ML estimates for possibly hypothetical materials (not simulated directly).

[ML-r2SCAN with HSE06 band edges] film of ZrB12 on ZnO(10-10) (remark: this method failed a lab check): ΦBn = -0.28 eV
[ML-r2SCAN with HSE06 band edges] Sc2Pt on AlGaN2(000-1) (remark: this method failed a lab check): ΦBn = 1.59 eV
[ML-r2SCAN with HSE06 band edges] film of ScPt on AlP(001) (remark: this method failed a lab check): ΦBn = 0.40 eV
[ML-r2SCAN with HSE06 band edges] film of Ta2AlC on AlGaAs2(001) (remark: this method failed a lab check): ΦBn = 0.68 eV
[ML-r2SCAN with HSE06 band edges] film of RhSn on AlAs(001) (remark: this method failed a lab check): ΦBn = 0.92 eV
[ML-r2SCAN with HSE06 band edges] film of PdSn4 on AlN(0001) (remark: this method failed a lab check): ΦBn = 2.35 eV
[ML-r2SCAN with HSE06 band edges] film of LaRu2 on Ge(110) (remark: this method failed a lab check): ΦBn = 0.63 eV
[ML-r2SCAN with HSE06 band edges] RuB2 on ZnSe(001) (remark: this method failed a lab check): ΦBn = 1.00 eV
[ML-r2SCAN with HSE06 band edges] AuSb2 on InAlAs2(110) (remark: this method failed a lab check): ΦBn = 0.68 eV
[ML-r2SCAN with HSE06 band edges] TiCu2Al on Si(110) (remark: this method failed a lab check): ΦBn = 0.35 eV
[ML-r2SCAN with HSE06 band edges] film of Ta5B6 on ZnO(000-1) (remark: this method failed a lab check): ΦBn = 0.07 eV
[ML-r2SCAN with HSE06 band edges] LaNi3 on AlN(0001) (remark: this method failed a lab check): ΦBn = 2.65 eV
[ML-r2SCAN with HSE06 band edges] film of YAu on GaP(110) (remark: this method failed a lab check): ΦBn = 1.03 eV
[ML-r2SCAN with HSE06 band edges] film of Zr2Cu on 4H-SiC(0001) (remark: this method failed a lab check): ΦBn = 1.21 eV
[ML-r2SCAN with HSE06 band edges] film of YRh2 on AlP(110) (remark: this method failed a lab check): ΦBn = 0.63 eV
[ML-r2SCAN with HSE06 band edges] film of HfIr3 on AlSb(110) (remark: this method failed a lab check): ΦBn = 0.95 eV
[ML-r2SCAN with HSE06 band edges] ScIn3 on Si(111), with segregated Sb (remark: this method failed a lab check): ΦBn = 0.18 eV
[ML-r2SCAN with HSE06 band edges] film of RuB2 on β-Ga2O3(100) (remark: this method failed a lab check): ΦBn = 0.28 eV
[ML-r2SCAN with HSE06 band edges] film of HfIr3 on Ge(111) (remark: this method failed a lab check): ΦBn = 0.61 eV
[ML-r2SCAN with HSE06 band edges] film of MgB2 on Si(001) (remark: this method failed a lab check): ΦBn = 0.42 eV
[ML-r2SCAN with HSE06 band edges] film of CaAg on InAlP2(001) (remark: this method failed a lab check): ΦBn = 0.73 eV
[ML-r2SCAN with HSE06 band edges] film of SrSi on AlN(0001) (remark: this method failed a lab check): ΦBn = 1.55 eV
[ML-r2SCAN with HSE06 band edges] film of Au2Pb on 3C-SiC(001) (remark: this method failed a lab check): ΦBn = 0.42 eV
[ML-r2SCAN with HSE06 band edges] film of Hf3Si2 on diamond(001) (remark: this method failed a lab check): ΦBn = 3.93 eV